Learned estimates of DFT results for materials that may not exist:

With ML-r²SCAN+rVV10, we obtain for P-3m1 Ta2C(0001) on Fm-3m CoSi2(110), fit 2 (remark: this method failed a lab check) a W_sep of 5.0 J m-2.
With ML-r²SCAN+rVV10, we obtain for Pm-3m HfRu(100) on P-6m2 WC(10-10) (remark: this method failed a lab check) a W_sep of 5.3 J m-2.
Calculations on LaGaO3 (100) deposited on Zn2PN3 (100) with ML-r²SCAN+rVV10 (remark: this method failed a lab check) yield a W_sep of 1.6 J m-2.
Calculations on NiTe2 (0001) deposited on Ta4N5 (100) with ML-r²SCAN+rVV10 (remark: this method failed a lab check) yield a W_sep of 1.3 J m-2.
Calculations on Pt3Si (10-1) deposited on Cu3VSe4 (110) with ML-r²SCAN+rVV10 (remark: this method failed a lab check) yield a W_sep of 1.4 J m-2.
Calculations on P21/m HfTe3(001) on P4/nmm BaHBr(001) with ML-r²SCAN+rVV10 (remark: this method failed a lab check) yield a W_sep of 0.2 J m-2.
With ML-r²SCAN+rVV10, we obtain for Sr (10-11) deposited on Tb2O2Te (102) (remark: this method failed a lab check) a W_sep of 0.9 J m-2.
Calculations on AlAs (110) deposited on Ag2SO4 (111) with ML-r²SCAN+rVV10 (remark: this method failed a lab check) yield a W_sep of 1.2 J m-2.
Calculations on tetragonal MoO2 (100) deposited on CsLaTe2 (10-14) (R-3m), lattice match 4 with ML-r²SCAN+rVV10 (remark: this method failed a lab check) yield a W_sep of 0.7 J m-2.
Calculations on Nb4O5 (100) deposited on LaRu2 (100) with ML-r²SCAN+rVV10 (remark: this method failed a lab check) yield a W_sep of 3.9 J m-2.
With ML-r²SCAN+rVV10, we obtain for hexagonal BN (0001) deposited on AlGaN2 (100) [wurtzite (11-20)] (remark: this method failed a lab check) a W_sep of 0.4 J m-2.
Calculations on LaMg (110) deposited on Cu2GeSe3 (010) with ML-r²SCAN+rVV10 (remark: this method failed a lab check) yield a W_sep of 2.4 J m-2.
Calculations on BaSrTi2O6 (110) [perovskite (100)] deposited on SrBi2O4 (100) with ML-r²SCAN+rVV10 (remark: this method failed a lab check) yield a W_sep of 0.9 J m-2.
Calculations on HfO2 (001) (Pbca) deposited on RbSmO2 (10-11) with ML-r²SCAN+rVV10 (remark: this method failed a lab check) yield a W_sep of 1.1 J m-2.
Calculations on Al (111) deposited on KN3 (112) with ML-r²SCAN+rVV10 (remark: this method failed a lab check) yield a W_sep of 0.4 J m-2.
Calculations on Al6Ge5 (10-11) deposited on MgS (100) with ML-r²SCAN+rVV10 (remark: this method failed a lab check) yield a W_sep of 0.6 J m-2.
Calculations on SiGe (110) deposited on RuAs2 (101) with ML-r²SCAN+rVV10 (remark: this method failed a lab check) yield a W_sep of 2.2 J m-2.
Calculations on TaSe3 (001) deposited on tetragonal ZrO2 (101) with ML-r²SCAN+rVV10 (remark: this method failed a lab check) yield a W_sep of 0.4 J m-2.
Calculations on WC (11-20) deposited on GaS (0001) with ML-r²SCAN+rVV10 (remark: this method failed a lab check) yield a W_sep of 0.8 J m-2.
With ML-r²SCAN+rVV10, we obtain for Pt2Ge (10-10) deposited on Ho2O3 (110) (remark: this method failed a lab check) a W_sep of 1.6 J m-2.
With ML-r²SCAN+rVV10, we obtain for Sr3V2O8 (0001) deposited on BaCu2O2 (001) (remark: this method failed a lab check) a W_sep of 1.2 J m-2.
Calculations on R-3c Zr3O(10-11) on P4/nmm LaOCl(001) with ML-r²SCAN+rVV10 (remark: this method failed a lab check) yield a W_sep of 0.8 J m-2.
Calculations on CdSnP2 (101) deposited on AgGaSe2 (110) with ML-r²SCAN+rVV10 (remark: this method failed a lab check) yield a W_sep of 0.7 J m-2.
With ML-r²SCAN+rVV10, we obtain for InGaN2 (100) [wurtzite (11-20)] deposited on TlErS2 (0001) (remark: this method failed a lab check) a W_sep of 0.5 J m-2.